A fitted model's guesses for materials that may not exist (not first-principles results):

## BaYAgSe3 in Cmcm, Zr substituting for Y (Zr_Y)
ML-hybrid DFT (HSE06) results
remark: further charges may be stable
E(0/+) - E_VBM: 1.55 eV

## Na4Zn3Cr3F19 in Imma
ML-r2SCAN+U and HSE06 results
ion-clamped dielectric constant: 2.13

## amorphous Si40Ti35Zr17Co8
ML-DFT (r2SCAN) results
remark: a learned potential made the glass
gravimetric density: 5.06 g/cc

## MgI2(0001) [P-3m1] on top of BiF3(101) [Pnma]
ML-r2SCAN+rVV10 results
remark: this method failed a lab check
interface separation energy: 0.20 J m-2

## (110) SrGeAs2 surface in I4/mcm
ML-r2SCAN+rVV10 results
ionization potential: 2.48 eV

## (001) Sr2VO4 surface in I4/mmm
ML-RPBE results
RPBE adsorption energy of H: -0.09 eV

## (100) W6IrAl surface in Pm-3
ML-DFT (r2SCAN) results
surface energy per unit area: 3.18 J m-2

## I4/mmm TaNi2(001) on P63/mmc WSe2(0001)
ML-r2SCAN+rVV10 results
remark: this method failed a lab check
interface separation energy: 1.11 J m-2

## CuCoAlSe4 in P4122
ML-DFT (r2SCAN) results
formation enthalpy: -0.52 eV/atom

## Mg3CoGe2Ir3 in P-3m1
ML-DFT (r2SCAN) results
G-modulus: 77 GPa

## MgVF6 in C2/m, (11-2) surface, from the bulk band edges
ML-hybrid DFT (HSE06) results
ionization potential: 9.31 eV

## (10-12) Sr3O2Se surface in P-3m1, from the bulk band edges
ML-hybrid DFT (HSE06) results
ionization potential: 4.32 eV

## Rb2Tl2PtO6 in C2/m
ML-G0W0 with spin-orbit coupling results
predicted bandgap energy: 2.50 eV

## (10-10) Ti4SiN3 surface in P63/mmc
ML-RPBE results
RPBE adsorption energy of N: -0.98 eV

## FeScSe3 in Cmc21
ML-r2SCAN and r2SCAN+rVV10 results
ion-clamped dielectric constant: 10.4

## double perovskite barium nickel tungstate, neutral Ni vacancy (V_Ni), at the Ni-rich extreme
ML-r2SCAN+U results
E_form: 4.86 eV